| Compound | Functional | Remark | Ideal work of separation (W_sep) [J m⁻²] |
|---|---|---|---|
| Cr(110) on top of TaB(111) | ML-r²SCAN+rVV10 | this method failed a lab check | 4.59 |